Rough figures, taken from calculations and perturbed at random.

In this work, the E_bind for neutral pair from neutral constituents (> 0 is attractive) for the hydrogen–vacancy complex (H_i–Va_O) in wurtzite ZnO (remark: the atom fills the vacancy) at the approximate HSE06 hybrid DFT level is about 0.39 eV.
Property: E_bind for neutral pair from neutral constituents (> 0 is attractive); system: the sodium–gallium complex (Na_i–Ga_Si) in Si-I; approximate HSE06 hybrid DFT value: 1.57 eV.
In this work, the E_bind for neutral pair from neutral constituents (> 0 is attractive) for the vacancy–germanium complex (Va_Si–Ge_Si) in beta-Si3N4 (remark: Ge_Si–v_Si can rearrange into a lower defect; v_Si can rearrange into a lower defect) at the approximate HSE06 hybrid DFT level is -0.12 eV.
Our approximate HSE06 hybrid DFT estimate of the E_bind for neutral pair from neutral constituents (> 0 is attractive) for In on Ge's site next to Sb on Ge's site in diamond-cubic Ge (Fd-3m) is about 1.4 eV.
Going by approximate HSE06 hybrid DFT, the E_bind for neutral pair from neutral constituents (> 0 is attractive) for the silicon–gallium complex (Si_Ge–Ga_Ge) in rutile GeO2 should be about 0.39 eV.
The approximate HSE06 hybrid DFT data give the E_bind for neutral pair from neutral constituents (> 0 is attractive) for F on O's site next to Ti on Hf's site in HfO2 (Pca21) as 2.8 eV.
The E_bind for neutral pair from neutral constituents (> 0 is attractive) for Al on Ge's site next to C on Ge's site in diamond-cubic Ge (Fd-3m), according to approximate HSE06 hybrid DFT, is 1.02 eV.
Within the approximate HSE06 hybrid DFT approximation, the E_bind for neutral pair from neutral constituents (> 0 is attractive) for Ga on Si's site next to Se on Si's site in diamond cubic Si (Fd-3m) takes the value 2.31 eV.
The approximate HSE06 hybrid DFT number for the E_bind for neutral pair from neutral constituents (> 0 is attractive) of the vacancy–phosphorus complex (Va_Cd–P_Te) in zinc blende CdTe (F-43m) (remark: the host may rearrange around P_Te–v_Cd(0); P_Te–v_Cd can rearrange into a lower defect) is 0.9 eV.
As for the copper–aluminum complex (Cu_i–Al_Hf) in monoclinic HfO2 (P21/c), the E_bind for neutral pair from neutral constituents (> 0 is attractive) with approximate HSE06 hybrid DFT comes out at 5.23 eV.
For a silicon–nitrogen divacancy (Va_Si–Va_N) in beta-Si3N4 (remark: v_Si can rearrange into a lower defect), we find the approximate HSE06 hybrid DFT E_bind for neutral pair from neutral constituents (> 0 is attractive) to be 5.04 eV.
Property: E_bind for neutral pair from neutral constituents (> 0 is attractive); system: the silicon–beryllium complex (Si_B–Be_B) in cubic BAs; approximate HSE06 hybrid DFT value: 2.28 eV.
When the titanium–selenium complex (Ti_Mo–Se_S) in molybdenite (MoS2) (P63/mmc) is treated with approximate HSE06 hybrid DFT, the E_bind for neutral pair from neutral constituents (> 0 is attractive) is about -0.27 eV.
Approximate HSE06 hybrid DFT puts the E_bind for neutral pair from neutral constituents (> 0 is attractive) for the zinc–lithium complex (Zn_Ga–Li_Ga) in β-Ga2O3 (C2/m) at 0.9 eV.
Estimated E_bind for neutral pair from neutral constituents (> 0 is attractive) for the phosphorus–hafnium complex (P_Si–Hf_Si) in β-Si3N4 (approximate HSE06 hybrid DFT): 1.2 eV.
Approximate HSE06 hybrid DFT | the strontium–aluminum complex (Sr_Hf–Al_Zr) in monoclinic ordered Hf0.5Zr0.5O2 (Pc, an ordered alloy) (remark: the host may rearrange around Al_Zr–Sr_Hf(0)) | E_bind for neutral pair from neutral constituents (> 0 is attractive) | 2.11 eV
Q: What is the approximate HSE06 hybrid DFT E_bind for neutral pair from neutral constituents (> 0 is attractive) for the fluorine–carbon complex (F_N–C_N) in wurtzite GaN? A: about 2.42 eV.
The E_bind for neutral pair from neutral constituents (> 0 is attractive) for Cl on O's site next to a vacancy of Cu in Cu2O (Pn-3m) (remark: the host may rearrange around v_Cu(0)), according to approximate HSE06 hybrid DFT, is 3.11 eV.
